Surrogate-model predictions

hexagonal NbSe<sub>2</sub> (0001)/cubic LaTe (100) stack | estimated r²SCAN+rVV10 | work of separation: 1.6 J m⁻²